Machine-learning estimates for known or invented materials (not first-principles results)

According to ML-r2SCAN with HSE06 band edges, a vacant lanthanum site in orthorhombic lanthanum orthotantalate (LaTaO$_4$) [#52] (Δμ at the growth limit of lowest defect ΔH$_f$) (remark: further charges may be stable) has an E$_{form}$ (E$_F$ at midgap) of 1.3 eV.
According to ML-r2SCAN with HSE06 band edges, a vacant oxygen site in tetragonal KOsO$_4$ [#88] (Δμ at the growth limit of lowest defect ΔH$_f$) (remark: further charges may be stable) has an E$_{form}$ (E$_F$ at midgap) of 1.4 eV.
According to ML-r2SCAN with HSE06 band edges, a platinum dopant on a zirconium site in tetragonal MgZrN$_2$ [#141] (Δμ at the growth limit of lowest defect ΔH$_f$) (remark: further charges may be stable) has an E$_{form}$ (E$_F$ at midgap) of 4.2 eV.
At the ML-r2SCAN with HSE06 band edges level, a carbon dopant on an arsenic site in tetragonal SrZnAsF [#129] (Δμ at the growth limit of lowest defect ΔH$_f$) (remark: further charges may be stable) shows an E$_{form}$ (E$_F$ at midgap) of 2.7 eV.
At the ML-r2SCAN with HSE06 band edges level, F on S's site in BaAl4S7 [Pmn21] (in the growth that favours it most) (remark: further charges may be stable) shows an E$_{form}$ (E$_F$ at midgap) of 0.5 eV.
At the ML model of the study of a defect (r2SCAN, against HSE06's band edges) level, hydrogen in an interstitial position in rhombohedral Ba$_3$La$_4$O$_9$ [#146] (remark: further charges may be stable) shows a defect formation energy for a midgap Fermi level, minimized over the allowed atomic chemical potentials of 0.3 eV.
According to an ML model of the study of a defect (r2SCAN, against HSE06's band edges), interstitial P in Cd2GeO4 [I-42d] (remark: further charges may be stable) has a defect formation energy for a midgap Fermi level, minimized over the allowed atomic chemical potentials of 0.6 eV.
At the ML-r2SCAN+rVV10 with HSE06 band edges level, a lithium dopant on a strontium site in monoclinic Sr$_3$Al$_2$As$_4$ [#15] (Δμ at the growth limit of lowest defect ΔH$_f$) (remark: further charges may be stable) shows an E$_{form}$ (E$_F$ at midgap) of 0.2 eV.